## Na3Li3BeO4 in P63mc
ML-r²SCAN results
vibrational free energy F_vib at T = 600 K: -28 meV/atom